Values estimated by a neural network (not simulated directly):

Pbam Pb3O4(100) on Pmmn CrSBr(001) by ML-r2SCAN+rVV10 (remark: this method failed a lab check) => work of separation 0.19 J/m²
Se-Te-Si-As glass (31 at.% Te, 23 at.% Si and 11 at.% As, balance Se) by ML-HSE06 (remark: a learned potential made the glass) => predicted gap without tail states 2.06 eV
C₄H₉NO₂S (011) (P1̄) by ML-r2SCAN+rVV10 => surface energy 0.14 J/m²
B₁₀H₁₀N₄Nb₂ (P1̄) by ML-r2SCAN+rVV10 => electron effective mass 2.67 electron masses
potassium scandium sulfide (KSc₅S₈) (C2/m) by ML-r2SCAN => hole mass 0.88 m_e
intermetallic ZrV₅Mo₆ (Immm), V/Mo site exchange, charge: 0 by ML-r2SCAN => energy to exchange two nearby atoms -0.19 eV
cubic Nb (111) on top of monoclinic Pt₃Si (111̄) by ML-r2SCAN+rVV10 (remark: this method failed a lab check) => work of separation 4.66 J/m²
ordered LaBeGe₀.₅Si₀.₅ (P6̄m2) by ML-r2SCAN => predicted band gap 0.00 eV
intermetallic CrPd₄ (I4/m), point defect Vac_Pd⁰, Pd-rich conditions by ML-r2SCAN => formation energy 1.37 eV
lithium bismuth sulfide (Li₃BiS₃) (R3̄) by ML-r2SCAN+rVV10 => shear modulus 25.0 GPa
aluminum molybdenum oxide (Al₅MoO₉) (P3̄) by ML-r2SCAN => electron effective mass 5.7 electron masses
Be₂Ge₂MgO₇ (Pmn2₁), point defect Al_Be, in the growth environment that most promotes this defect by ML-r2SCAN with HSE06 band edges (remark: further charges may be stable) => formation energy with Fermi level in mid gap 0.00 eV